Formula; Method; Shortest distance across the interface [Å]
Pm-3m TiIr3(110) on Pnma Ca2Ge(001); ML-r²SCAN+rVV10; 2.5